Estimates only: a machine-learned model predicted what each named method would give, and no value below is a calculation or measurement. Some random noise has been added.

Estimated neutral complex binding energy for the nearest-neighbour configuration of the Ni interstitial and a single Bi atom replacing As in GaAs (ML-predicted HSE06): 0.4 eV.
For Pd occupying one La site paired with the Pt_i defect at nearest-neighbour distance in La2O3 (P-3m1), we find the ML-predicted HSE06 neutral-state binding energy to be 2.5 eV.
In ML-predicted r2SCAN, the interface segregation energy (lowest-energy interface site minus semiconductor bulk site) associated with an extra Mo atom between lattice sites at the LaGe/SiGe(001) interface (remark: an idealized interface) is about -1.7 eV.
Applied to the Mg(0001)/V-ended A15-type V3Si(001) interface after the addition of a sheet density of 5.5e14 C atoms per cm² (remark: this method has passed no lab check, and failed one on pairs that react), ML-predicted r2SCAN+rVV10 gives the relaxed adhesion energy (work per area to split the interface, minimized over which surface keeps the impurity) as 2.07 J/m².
ML-predicted HSE06 predicts the association energy (energy released on pairing, with all species neutral) for a substitutional C atom paired with an interstitial vanadium atom at nearest-neighbour distance in germanium to be 1.2 eV.
Estimated segregation energy (minimum dopant energy over interface sites minus its energy within the semiconductor) for an extra N atom between lattice sites in the interfacial region of amorphous Y2Zr2O7/Si3Ge(001) (remark: an idealized interface; a learned potential made the glass) (ML-predicted r2SCAN): -1.27 eV.
Our ML-predicted HSE06 estimate of the binding energy (neutral pair relative to its separate neutral parts, positive if bound) for a pair of adjacent defects in germanium comprising a single Au interstitial and substitutional Zn is about 1.4 eV.
We consider TaN-ended TaN(11-21) (ε-TaN structure) covered first with O at 7.6 atoms per nm² and then with Pb(001) (remark: not checked against measurements), for which the ML-predicted r2SCAN relaxed work of separation (impurity left on the energetically preferred surface) is about 0.2 J/m².
For the relaxed work of adhesion of the interface between Au(111) and Mo-ended MoB2(0001) (rhombohedral MoB2 structure) containing H at 3/4 monolayer coverage (remark: this method has passed no lab check, and failed one on pairs that react), ML-predicted r2SCAN+rVV10 yields 2.5 J/m².
Q: What is the ML-predicted HSE06 overall binding energy for a cluster of one Be and three B substituted next to a vacancy in silicon (remark: all defects neutral)? A: 3.03 eV.
In ML-predicted HSE06, the pairwise binding energy associated with Mg substituting for Si as a nearest neighbour of the vanadium-on-Ge substitution in SiGe, ordered as zinc blende (the real alloy is random) (remark: all defects neutral) is 1.6 eV.
